# Learned estimates of DFT results for materials that may not exist

We ran ML-r²SCAN+rVV10 with HSE06 band edges on R-3m Bi(01-12) on I-42m Cu2ZnGeSe4(001), fit 2 (remark: this method failed a lab check) and found that its n-type barrier height is 0.2 eV.

We ran ML-r²SCAN+rVV10 on a Mg (101̄0) contact to monolayer PtS₂ and found that its unrelaxed work of adhesion is 1.7 J/m².

When amorphous SiO₂-Al₂O₃-MgO (molar ratio 66.7:13:20.3) is calculated with ML-r²SCAN with HSE06's shift (remark: a learned potential made the glass; this method failed a lab check), the predicted optical band gap Eg from the Tauc plot is 6.3 eV.

When InSi (Pnma) is calculated with ML-r²SCAN, quasi-harmonic to first order, the average linear CTE at 300 K (r2SCAN) is 13 10⁻⁶/K.

When Y5MgZn6 (Immm) is calculated with ML-DFT-r2SCAN, the formation enthalpy is -0.4 eV atom⁻¹.

We ran ML-DFT-r2SCAN on CuZn₈Te₂O₁₅ (C2) and found that its average electron effective mass is 2.3 mₑ.

We ran ML-DFT-r2SCAN on Rh₆In₄Th₃Tb₆C₂ (P4/mbm) and found that its unscreened plasma frequency is 2.2 eV.

When Zn₂TeO₃Cl₂ (P2₁) is calculated with ML-r²SCAN+rVV10, the average electron effective mass is 3 mₑ.